Pd in Al at 900 K by ML-DFT (r2SCAN) → free energy of segregation to grain boundaries -0.36 eV
Ru dissolved in Pd at 550 K by ML-DFT (r2SCAN) → free energy of segregation to grain boundaries -0.17 eV
Cd in Al at 450 K by ML-DFT (r2SCAN) → free energy of segregation to grain boundaries -0.39 eV
F dissolved in Rh at 650 K by ML-DFT (r2SCAN) → free energy of segregation to grain boundaries -1.38 eV
N dissolved in Ta at 900 K by ML-DFT (r2SCAN) → free energy of segregation to grain boundaries -1.21 eV
La dissolved in Al at 650 K by ML-DFT (r2SCAN) → free energy of segregation to grain boundaries -1.80 eV
Na dissolved in Ag at 900 K by ML-DFT (r2SCAN) → free energy of segregation to grain boundaries -0.23 eV
thallium in hexagonal close-packed cobalt at 800 K by ML-DFT (r2SCAN) → free energy of segregation to grain boundaries -0.81 eV